Surrogate-model predictions

When a film of TiAl(101) on B-terminated ZrB2(0001) (aluminium diboride type) is calculated with ML-predicted r2SCAN+rVV10 (remark: this method has passed no lab check, and failed one on pairs that react), the W_sep is 5.54 J/m2.
When a TaGe2(0001) (P6_222)/ThP(100) (Fm-3m) stack is calculated with ML-predicted r2SCAN+rVV10, the W_sep is 2.16 J/m2.